Approximate values from a learned model for possibly hypothetical materials (not first-principles results)

With ML-r²SCAN+rVV10 with HSE06 band edges, we obtain for the point defect Li_Sr in SrGaAlSe₄ in No. 125 (remark: further charges may be stable) a (0/-1) thermodynamic transition level above the valence band edge of 0.51 eV.
Calculations on a CuAu(101)/spinel-type MgAl₂O₄(001) stack with ML-r²SCAN+rVV10 with HSE06 band edges yield a φ_Bn of 3.62 eV.